Estimates, from a fitted model

Columns: ML-estimated formation enthalpy [eV/atom]; ML-estimated compression modulus [GPa]; ML-estimated rigidity [gigapascals]; ML-estimated volume per atom [Å³]; ML-estimated Debye temperature θ_D [K]
Sr2MoPdO6, -2.4 137 49.4 12.88 370
BaEu2ZnS5, -2.0 62 28.5 23.5 255
CaHo2 [P63/mmc], -0.03 30.0 16.6 35.0 178
YCa3, 0.01 22.6 10.4 40.4 224
EuNiC2, -0.30 103 64 13.79 372
BaH4I4, -0.8 13.0 6.2 28.0 127
AgSb2, 0.01 60 20.7 25.3 178
TbIO, -3.0 40.7 24.4 24.0 204
EuSb2O4, -2.1 37.8 19.8 17.85 230
Rb3GaCl6, -2.0 15.3 6.8 30.5 165
rhodium monophosphide (RhP), -0.71 192 85 13.83 415
YMo2, 0.01 150 45.8 19.76 290
SrZrIrO5, -2.6 148 59 13.00 385
SiH2, 0.06 8.0 7.1 14.55 290
GaOMo, -1.2 174 91 12.95 438
GaCr2 [Fd-3m], -0.06 158 96 12.80 530
GaH3, 0.17 8.8 7.9 13.24 257
Cr2.98O3.6S0.4, -2.2 181 92 10.30 612
Gd2InP2, -1.2 67 36.0 23.9 246
YIn2Ni0.9Li0.1, -0.55 83 38.8 20.7 268
Si3Cu3As2O14, -1.9 71 41.4 11.94 461
BaEu2MgO5, -3.3 116 60 14.52 370
NiPt2, -0.07 247 85 13.78 297
Zr5O, -1.1 121 51 19.54 285